Estimates for ideal, clean interfaces

{"formula": "Pm-3m CuAu3(111) on Fm-3m Al(100)", "xc": "surrogate r2SCAN+rVV10", "ideal work of separation [J m⁻²]": 2.7}
{"formula": "bcc W(111)/TiGe2(010) interface", "xc": "surrogate r2SCAN+rVV10", "ideal work of separation [J m⁻²]": 4.2}
{"formula": "Al(001) on PdCoO2(01−12) (delafossite structure)", "xc": "surrogate r2SCAN+rVV10", "remark": "this method has passed no lab check, and failed one on pairs that react", "ideal work of separation [J m⁻²]": 2.8}
{"formula": "NiAl(110)/TaN(11-20) [P-62m] interface", "xc": "surrogate r2SCAN+rVV10", "ideal work of separation [J m⁻²]": 2.3}